A fitted model's guesses for materials that may not exist (not simulated directly)

| compound | space group | theory | ε2 at 633 nm |
|---|---|---|---|
| Al5Er4Eu4Ga5La4 | #147 | ML-r2SCAN | 19.9 |
| AgAu4Pt4 | #139 | ML-r2SCAN | 17.9 |
| Nd2AlGaCo4 | R-3m | ML-r2SCAN | 20.6 |
| MoTa | #11 | ML-r2SCAN | 24.9 |
| NiSi2Y | #162 | ML-r2SCAN | 15.8 |
| TaNbPd | I4mm | ML-r2SCAN | 29.6 |
| Mg2InNi5B4 | P21/m | ML-r2SCAN | 17.4 |
| AuBBa3 | #12 | ML-r2SCAN | 8.2 |